# Values estimated by a neural network (not simulated directly)

[ML-r2SCAN+rVV10] GeC₆As₂H₁₈Br₄ (P2₁/c, monoclinic): Young's modulus E = 15.7 GPa
[ML-r²SCAN] MoSi (P2₁3, cubic): Young's modulus E = 313 GPa
[ML-r²SCAN] BaMgZnF₆ (P-31c, trigonal): Young's modulus E = 66 GPa
[ML-r²SCAN] Y8Ga4GePd3 (Pmm2): Young's modulus E = 86 GPa